# Output of a DFT surrogate for possibly hypothetical materials (not calculations)

Within ML-HSE, Ta₃MgAs₃O₁₆ (No. 6) is found to have an estimated energy band gap of 4.53 eV.

Within an ML model of an optimally tuned hybrid with spin-orbit coupling, Y2O2(SO4) (C2/c) is found to have an estimated energy band gap of 8.42 eV.

Within ML-HSE, Na7O2Br3 (I4/mmm) is found to have an estimated energy band gap of 3.37 eV.

Ag₄RaBaS₄ (No. 14) was studied in ML-HSE, where its estimated energy band gap equals 1.95 eV.

Within ML-HSE, NbZrHfTe₂ (No. 107) is found to have an estimated energy band gap of 0.00 eV.

LiPaO3 (R3c) was studied in ML-HSE, where its estimated energy band gap equals 5.12 eV.

Within ML-HSE, ZnSnF6 (Fm-3m) is found to have an estimated energy band gap of 6.08 eV.

C₈H₅ClN₄ (No. 119) was studied in ML-HSE, where its estimated energy band gap equals 4.28 eV.

Within ML-DD-r²SCANH with spin-orbit coupling, Ti₂AgO₅ (No. 63) is found to have an estimated energy band gap of 1.50 eV.

ordered ZnSe₀.₇₅S₀.₂₅ (No. 215) was studied in ML-HSE, where its estimated energy band gap equals 2.56 eV.

VSiP (No. 12) was studied in ML-HSE, where its estimated energy band gap equals 0.00 eV.

Within ML-HSE, Pb3HfO5 (P21/m) is found to have an estimated energy band gap of 2.82 eV.

Within ML-HSE, Zr₁₅PdO₃₂ (No. 1) is found to have an estimated energy band gap of 3.34 eV.

Within ML-HSE, C₁₂F₁₁Br₅O₆S (No. 2) is found to have an estimated energy band gap of 4.08 eV.

Within ML-HSE, BaZn2(AsO4)2 (R-3) is found to have an estimated energy band gap of 4.80 eV.

Within ML-HSE, NiCuSi2 (C2) is found to have an estimated energy band gap of 0.00 eV.

Within ML-HSE, GaFeNiZnO₅ (No. 2) is found to have an estimated energy band gap of 3.00 eV.

Within ML-HSE, C₃₄H₂₂Br₄O₈ (No. 2) is found to have an estimated energy band gap of 2.91 eV.

Lu₂TmSrNO₅ (No. 123) was studied in ML-HSE (remark: 4f levels left out), where its estimated energy band gap equals 2.53 eV.

InTi₂Pa₂ScO₁₂ (No. 2) was studied in ML-DD-r²SCANH with spin-orbit coupling, where its estimated energy band gap equals 4.93 eV.

ZrCaGeO₅ (No. 2) was studied in ML-HSE, where its estimated energy band gap equals 5.67 eV.

Within ML-HSE, Cu₇TaTiZr₅CaSb₈ (No. 160) is found to have an estimated energy band gap of 0.00 eV.

Pt₃SnNb₂Na₂Se₁₅ (No. 166) was studied in ML-HSE, where its estimated energy band gap equals 0.41 eV.

Within ML-HSE, Sc₂Ba₆Se₃O₁₈ (No. 71) is found to have an estimated energy band gap of 3.59 eV.